tetragonal NbPSi2 (space group P4/nmm)
functional: ML-DFT (r2SCAN)
resistivity–mean free path product (ρλ): 36.7 ×10⁻¹⁶ Ω m²

monoclinic Y4Tc3 (space group C2/m)
functional: ML-DFT (r2SCAN)
resistivity–mean free path product (ρλ): 23.3 ×10⁻¹⁶ Ω m²

monoclinic Ga3NiCe2 (space group Cm)
functional: ML-DFT (r2SCAN)
resistivity–mean free path product (ρλ): 28.8 ×10⁻¹⁶ Ω m²

triclinic Sn4IrNiBi2 (space group P1)
functional: ML-DFT (r2SCAN)
resistivity–mean free path product (ρλ): 25.8 ×10⁻¹⁶ Ω m²

Hf2NbAu (space group Fm-3m)
functional: ML-DFT (r2SCAN)
resistivity–mean free path product (ρλ): 11.8 ×10⁻¹⁶ Ω m²

Sr6GeSi2 (space group Immm)
functional: ML-DFT (r2SCAN)
resistivity–mean free path product (ρλ): 97 ×10⁻¹⁶ Ω m²

tetragonal SnCu2Pr5 (space group I4/mcm)
functional: ML-DFT (r2SCAN)
resistivity–mean free path product (ρλ): 28.2 ×10⁻¹⁶ Ω m²

Ta2SbPd2N (space group I4/mmm)
functional: ML-DFT (r2SCAN)
resistivity–mean free path product (ρλ): 18.7 ×10⁻¹⁶ Ω m²

orthorhombic Mo19Si5B16 (space group Pmm2)
functional: ML-DFT (r2SCAN)
resistivity–mean free path product (ρλ): 15.5 ×10⁻¹⁶ Ω m²

tetragonal AuRhSc2 (space group P4/mmm)
functional: ML-DFT (r2SCAN)
resistivity–mean free path product (ρλ): 9.2 ×10⁻¹⁶ Ω m²

orthorhombic Co5Mn7Nb (space group Imm2)
functional: ML-DFT (r2SCAN)
resistivity–mean free path product (ρλ): 25.0 ×10⁻¹⁶ Ω m²

tetragonal Cr2Pt2Er (space group I4/mmm)
functional: ML-DFT (r2SCAN)
resistivity–mean free path product (ρλ): 18.2 ×10⁻¹⁶ Ω m²

orthorhombic Bi2Ga2Ta5 (space group Cmce)
functional: ML-DFT (r2SCAN)
resistivity–mean free path product (ρλ): 27.6 ×10⁻¹⁶ Ω m²

tetragonal Ga2Cu2PtRhTi2 (space group P-4m2)
functional: ML-DFT (r2SCAN)
resistivity–mean free path product (ρλ): 16.3 ×10⁻¹⁶ Ω m²

monoclinic MnSbTe2 (space group P21/m)
functional: ML-r²SCAN+rVV10
resistivity–mean free path product (ρλ): 47.9 ×10⁻¹⁶ Ω m²

Y4FeZn (space group F-43m)
functional: ML-DFT (r2SCAN)
resistivity–mean free path product (ρλ): 45.6 ×10⁻¹⁶ Ω m²

orthorhombic GaZn4Ba (space group Cmcm)
functional: ML-DFT (r2SCAN)
resistivity–mean free path product (ρλ): 16.6 ×10⁻¹⁶ Ω m²

monoclinic Yb2Ca3Ba (space group C2/m)
functional: ML-DFT (r2SCAN)
resistivity–mean free path product (ρλ): 41.3 ×10⁻¹⁶ Ω m²

orthorhombic Ca2Te9Al3 (space group C222)
functional: ML-DFT (r2SCAN)
resistivity–mean free path product (ρλ): 59.5 ×10⁻¹⁶ Ω m²

orthorhombic AlAu5 (space group Cmmm)
functional: ML-DFT (r2SCAN)
resistivity–mean free path product (ρλ): 10.7 ×10⁻¹⁶ Ω m²

monoclinic Rh6NiFe2 (space group C2/m)
functional: ML-DFT (r2SCAN)
resistivity–mean free path product (ρλ): 12.5 ×10⁻¹⁶ Ω m²

trigonal Al2AgSc3 (space group P-3m1)
functional: ML-DFT (r2SCAN)
resistivity–mean free path product (ρλ): 21.1 ×10⁻¹⁶ Ω m²

BaPt2Cu9 (space group I41/amd)
functional: ML-DFT (r2SCAN)
resistivity–mean free path product (ρλ): 18.1 ×10⁻¹⁶ Ω m²

Y4NbAl5Ga18Co2 (space group P1)
functional: ML-DFT (r2SCAN)
resistivity–mean free path product (ρλ): 26.2 ×10⁻¹⁶ Ω m²